Estimates for ideal, clean interfaces

| crystal | method | remark | result |
|---|---|---|---|
| hexagonal PtSn(101̄0) on hexagonal Li₃P(0001) | ML-r²SCAN+rVV10 | this method failed a lab check: work of separation | work per unit area to separate the interface into two free surfaces 1.05 J m⁻² |
| cubic Ta(110) on orthorhombic AlInN₂(110) [wurtzite (10-10)] | ML-r²SCAN+rVV10 | this method failed a lab check: work of separation | work per unit area to separate the interface into two free surfaces 3.08 J m⁻² |
| tetragonal CdZnTe₂(100) [zincblende (110)] on tetragonal CuAlS₂(110) | ML-r²SCAN+rVV10 | - | work per unit area to separate the interface into two free surfaces 0.34 J m⁻² |
| orthorhombic Cr₃C(011) on orthorhombic Ir₂Si(001) | ML-r²SCAN+rVV10 | - | work per unit area to separate the interface into two free surfaces 5.02 J m⁻² |
| W(110) [Im3̄m] on cubic Al(111) | ML-r²SCAN+rVV10 | - | work per unit area to separate the interface into two free surfaces 4.34 J m⁻² |
| rhombohedral Zr₃O(112̄3) on tetragonal Mo₃B₂(100) | ML-r²SCAN+rVV10 | - | work per unit area to separate the interface into two free surfaces 4.6 J m⁻² |
| tetragonal RuO₂(100) on tetragonal MgH₂(110) | ML-r²SCAN+rVV10 | this method failed a lab check: work of separation | work per unit area to separate the interface into two free surfaces 2.27 J m⁻² |
| orthorhombic perovskite-structured YAlO₃(100)/Ce(111) interface | ML-r²SCAN+rVV10 | this method failed a lab check: a work of adhesion's change between two substrates | reversible work per unit area to separate the interface into two free surfaces 1.87 J m⁻² |
| rhombohedral CuRhO₂(011̄2) on tetragonal RbN₃(001) | ML-r²SCAN+rVV10 | - | work per unit area to separate the interface into two free surfaces 0.95 J m⁻² |
| Fm-3m Co2MnSn(100) on P-3m1 CaCd2P2(10-11) | ML-r²SCAN+rVV10 | this method failed a lab check: work of separation | work per unit area to separate the interface into two free surfaces 2.32 J m⁻² |
| Pm-3m CsBr(110) on Pnma GdAlO3(001) | ML-r²SCAN+rVV10 | - | work per unit area to separate the interface into two free surfaces 0.44 J m⁻² |
| tetragonal Sn(101) on cubic CaF₂(111) | ML-r²SCAN+rVV10 | this method failed a lab check: work of separation | work per unit area to separate the interface into two free surfaces 0.27 J m⁻² |